# Output of a DFT surrogate (not first-principles results)

When GaO8P2V (No. 11) is calculated with ML-r2SCAN meta-GGA, the lowest energy among non-FM spin configurations, referenced to FM is -3 meV per magnetic atom. When CeSc2Sr2 (No. 166) is calculated with ML-r²SCAN+rVV10, the lowest energy among non-FM spin configurations, referenced to FM is -8 meV per magnetic atom.